Machine-learning estimates for known or invented materials:

Q: What does an ML model of the study of a defect (r2SCAN+rVV10, against HSE06's band edges) give for a S$_\text{P}$ center in Cu$_{2}$P$_{8}$Zn [P2$_{1}$/c, #14] (remark: further charges may be stable)?
A: The mid-gap defect formation energy in the most favourable chemical-potential limit is 1.30 eV.

Q: What does ML-DFT (r2SCAN) give for Fe$_{3}$Hf$_{2}$Zn (10-10) [P6$_{3}$/mmc, #194]?
A: The surface energy σ is 2.31 J/m2.

Task: estimate the ML-hybrid DFT (HSE06) result for CaCdO$_{3}$TeV [P1, #1].
Answer: estimated bandgap energy 1.49 eV

Q: What does ML-DFT (r2SCAN) give for NiAs on GaN(0001)?
A: The interface energy is 1.54 J/m2.